Values estimated by a neural network for possibly hypothetical materials.

We ran ML-HSE06 on CaP2 in No. 98 and found that its electronic permittivity is 8.1.
When the neutral V(O) defect in TiSiBAsO8 in No. 144 (O-rich growth conditions) is calculated with ML-HSE06, the formation energy is 2.07 eV.
We ran ML-r2SCAN+U on the (121) face of Fe2O4B in No. 26 (from the bulk band edges) and found that its ionization potential is 5.45 eV.
We ran ML-r2SCAN on KMg2Ga6Ge5 in I4mm and found that its resistivity at 300 K is 46.4 μΩ cm.